Surrogate-model predictions

[estimated r2SCAN+rVV10] MgO(100)/SnSb2Te4(0001): interfacial work of separation = 0.32 J/m^2
[estimated r2SCAN+rVV10] P-3m1 Mg3Sb2(10-11) on I-42m Cu2CdGeTe4(001): interfacial work of separation = 0.6 J/m^2
[estimated r2SCAN+rVV10] P-6m2 TaN(11-20) on P21/c LaTaO4(001) (remark: this method failed a lab check: work of separation): interfacial work of separation = 1.72 J/m^2
[estimated r2SCAN+rVV10] Cd(0001)/Sc2O2S(0001) (remark: this method failed a lab check: work of separation): interfacial work of separation = 0.44 J/m^2
[estimated r2SCAN+rVV10] P4132 Ta3Al2C(100) on Fm-3m Pd(100): interfacial work of separation = 4.87 J/m^2
[estimated r2SCAN+rVV10] Li(110)/Nb5Si3(101): interfacial work of separation = 1.99 J/m^2
[estimated r2SCAN+rVV10] Im-3m Cs(100) on Im-3m W(100): interfacial work of separation = 0.85 J/m^2
[estimated r2SCAN+rVV10] P4/mbm Mo3B2(110) on P6322 Ni3N(10-11): interfacial work of separation = 5.43 J/m^2
[estimated r2SCAN+rVV10] P21/m MoTe2(001) on Cmcm ScGe(111): interfacial work of separation = 0.71 J/m^2
[estimated r2SCAN+rVV10] NbSe2(0001)/YNi2(111): interfacial work of separation = 2.63 J/m^2
[estimated r2SCAN+rVV10] Tm(0001)/TaAs(101): interfacial work of separation = 3.79 J/m^2
[estimated r2SCAN+rVV10] Pt2Si(101)/Ti8C5(0001): interfacial work of separation = 4.41 J/m^2
[estimated r2SCAN+rVV10] MoB2(01−12) with a Sn(100) overlayer (remark: this method has passed no lab check, and failed one on pairs that react): interfacial work of separation = 2.23 J/m^2
[estimated r2SCAN+rVV10] P6/mmm TiB2(0001) on C2/m CuAl(10-1): interfacial work of separation = 4.04 J/m^2
[estimated r2SCAN+rVV10] Cu(110)/hexagonal MoS2(0001) (remark: this method failed a lab check: work of separation): interfacial work of separation = 1.16 J/m^2
[estimated r2SCAN+rVV10] FeNi(001)/Ru7B3(0001): interfacial work of separation = 5.22 J/m^2
[estimated r2SCAN+rVV10] YSi(010) with a Rh(001) overlayer (remark: this method has passed no lab check, and failed one on pairs that react): interfacial work of separation = 3.67 J/m^2
[estimated r2SCAN+rVV10] Hf2N2S(0001)/MgB9N(0001): interfacial work of separation = 1.67 J/m^2
[estimated r2SCAN+rVV10] PaIr3(110)/ScAl3N4(010) [wurtzite (11-20)] (remark: this method failed a lab check: work of separation): interfacial work of separation = 2.47 J/m^2
[estimated r2SCAN+rVV10] ErMg(100)/TaSb2(001): interfacial work of separation = 3.07 J/m^2
[estimated r2SCAN+rVV10] LaOBr(001)/ScAuSn(100): interfacial work of separation = 0.34 J/m^2
[estimated r2SCAN+rVV10] YRh2(111)/Ga(100): interfacial work of separation = 3.19 J/m^2
[estimated r2SCAN+rVV10] P63/mmc Mg(10-10) on Cmcm SrSn(001): interfacial work of separation = 1.04 J/m^2
[estimated r2SCAN+rVV10] Pt2Ge3(201)/TiS3(101) (remark: this method failed a lab check: work of separation): interfacial work of separation = 0.83 J/m^2
[estimated r2SCAN+rVV10] SrO(110) with a Zr(0001) overlayer (remark: this method failed a lab check: a work of adhesion's change between two substrates): interfacial work of separation = 2.35 J/m^2
[estimated r2SCAN+rVV10] Pt2Ge(11-21)/ThRh3(111): interfacial work of separation = 3.61 J/m^2
[estimated r2SCAN+rVV10] AgCu2PS4(010)/LaSeF(0001): interfacial work of separation = 0.48 J/m^2
[estimated r2SCAN+rVV10] ZrGe(110)/AlInP2(001) [zincblende (100)] (remark: this method failed a lab check: work of separation): interfacial work of separation = 1.52 J/m^2
[estimated r2SCAN+rVV10] ZrTe(10-11)/PbO(100) (remark: this method failed a lab check: work of separation): interfacial work of separation = 0.76 J/m^2
[estimated r2SCAN+rVV10] TaN(10-11) [P-6m2]/Fe2B(101): interfacial work of separation = 4.09 J/m^2
[estimated r2SCAN+rVV10] AgI(100)/monoclinic Al2O3(100): interfacial work of separation = 0.26 J/m^2
[estimated r2SCAN+rVV10] ScAs(100)/cubic NbN(100): interfacial work of separation = 1.41 J/m^2